Machine-learning estimates, not calculations

At the ML-hybrid DFT (HSE06) level, the Ti-B pair (Ti_Hf–B_Hf) in ferroelectric orthorhombic hafnium dioxide shows an E_b (positive means attraction) for (B_Hf-Ti_Hf)^× formed from B_Hf^× + Ti_Hf^× of 0.38 eV. According to ML-predicted hybrid DFT (HSE06), the P-O pair (P_Si–O_Si) in diamond cubic elemental silicon (space group Fd-3m) has an E_b (positive means attraction) for n-type limit, E_F = E_c of 1.75 eV. According to surrogate hybrid DFT (HSE06), Mn on Si's site next to O on C's site in 4H-SiC (space group P63mc) has an E_b (positive means attraction) for E_F = E_v + E_g/2 of 2.17 eV.